# Output of a DFT surrogate for possibly hypothetical materials (not simulated directly)

ML-r²SCAN run on Mg8NiCu2 (C2/m) finished: Fermi-level density of states = 0.346 per eV per atom